Formula	Functional	Interface energy [J/m²]
Au₂Ga/InP(110)	ML-r2SCAN	0.39
TiFe/Si(110), with interfacial Sc	ML-r2SCAN	0.18
TiRh3 on 3C-SiC(110)	ML-r2SCAN	1.60
YGa2 on CdZnTe2(001)	ML-r2SCAN	-0.04
ScSn2 on CdTe(001)	ML-r2SCAN	-0.12
TiZn₂/CdS(0001)	ML-r2SCAN	-0.21
TiPt₃/CdS(101̄0)	ML-r2SCAN	1.03
AuAl₂/CdSe(0001)	ML-r2SCAN	0.43
AuSn on GaAs(001)	ML-r2SCAN	0.70
NbN/AlN(0001)	ML-r2SCAN	0.04
PdCu₃/c-BN(001)	ML-r2SCAN	4.68
Ir₂Si/GaAs(100)	ML-r2SCAN	1.02
HfGa₃/O-terminated diamond(110)	ML-r2SCAN	-2.39
FeZn13 on 3C-SiC(110)	ML-r2SCAN	2.18
PdSn3 on ZnS(001)	ML-r2SCAN	0.72
ErBi/Si(111)	ML-r2SCAN	0.59
ScGa₂/In₂AsP(110)	ML-r2SCAN	0.29
Zr2Pd on H-terminated diamond(001)	ML-r2SCAN	1.75
Ti3Ir on AlGaAs2(110)	ML-r2SCAN	0.30
Mo₃Os/6H-SiC(0001̄)	ML-r2SCAN	1.82
α-FeSi₂/ZnO(0001)	ML-r2SCAN	-2.08
NiAs/6H-SiC(0001)	ML-r2SCAN	1.51
Ca₂N/GaSb(110)	ML-r2SCAN	-0.48
Au₅Sn/InAlAs₂(001)	ML-r2SCAN	0.28